About these data: all values are estimated by a machine-learned model of the named method and are neither calculated nor measured. Some random noise has been added.

With exchange and correlation described by ML-predicted DFT-HSE06, the binding energy (positive if they attract) (between neutral defects) for Hf on Ge's site next to Sr on Si's site in zinc-blende SiGe (F-43m, an ordered alloy) is 2.5 eV.
For the E_b (neutral pair from neutral constituents, energy cost of separating the pair) of a nearest-neighbor In_Ti–Na_Ti pair in anatase titanium dioxide (I41/amd), ML-predicted DFT-HSE06 yields -0.8 eV.
In the ML-predicted DFT-HSE06 description of the V_S defect and one Pd atom adsorbed on the sheet on neighbouring sites in MoS2 monolayer (remark: all defects neutral), the pairwise binding energy is about 3.45 eV.
The ML-predicted DFT-HSE06 result for the total vacancy-dopant binding energy of a monovacancy with two In and one Sn substituted in its first shell in silicon-I (remark: all defects neutral) is 4.2 eV.
As for Cd on Si(001) with a single S interstitial at the interface (remark: an idealized interface), the segregation energy (final minus initial energy as the dopant leaves the semiconductor interior for the best interface site) with ML-predicted DFT-r2SCAN comes out at -3.0 eV.
The value we adopt for the ML-predicted DFT-r2SCAN relaxed separation work of a film of Nb(110) on HfO2(210) (polar orthorhombic hafnia structure) with O impurities at 1.2e15 cm⁻² at the interface (remark: not checked against measurements) is 1.0 J m-2.
Next is a Be dopant on a Ge site adjacent to a Ru dopant on a Si site in zinc-blende Si0.5Ge0.5 (ordered alloy), where ML-predicted DFT-HSE06 puts the binding energy (neutral defects, energy released on pairing) at about 0.74 eV.
Checked the ML-predicted DFT-HSE06 binding energy (positive if they attract) (between neutral defects) for a nitrogen–nickel defect pair (N(i)–Ni(i)) in cubic Sc2O3 and got about 4.3 eV.
The ML-predicted DFT-HSE06 binding energy of the complex (isolated defects minus complex) for neutral defects for the complex formed by gallium incorporated on the silicon sublattice and boron in an interstitial position in zinc blende SiGe (alloy in an ordered configuration) is about 1.52 eV.
With the ML-predicted DFT-r2SCAN functional, the relaxed work of separation (impurity left on the energetically preferred surface) for the Ga(010)/WSi2(001) (molybdenum disilicide structure) boundary decorated with 0.20 ML of P (remark: not checked against measurements) works out to 1.21 J m-2.
For the Au–Cd complex (Au_Ge–Cd_Ge) in germanium, ML-predicted DFT-HSE06 gives the binding energy (positive if they attract) (between neutral defects) as 0.9 eV.
The ML-predicted DFT-HSE06 functional places the binding energy of the complex for neutral pair from neutral constituents (positive if bound) for the (Sb_Hf + Ta_Si) complex in zircon-type hafnium(IV) silicate at about 1.04 eV.
